compound; symmetry; system; functional; remark; result
LiPO3; No. 148; (10-11) surface plane; ML-r2SCAN meta-GGA; -; ionisation energy 7.6 eV
Cs2YIn2CuO7; No. 15; -; ML-r2SCAN meta-GGA; -; electron effective mass m* 5 m_e
ZnO/In0.25Al0.5625Ga0.1875N on ZnO(10−10); -; -; ML-HSE06 + SOC; this method failed a lab check; CBM of In0.25Al0.5625Ga0.1875N relative to ZnO 0.3 eV
LaCrAg2MoPO9; No. 2; -; ML-HSE06, on the structure from r²SCAN+U; -; high-frequency relative permittivity 4.3